Compound	Space group	Method	Work function [eV]
Sr4Zn3Sn(100) surface	I4/mmm	ML-r2SCAN	2.93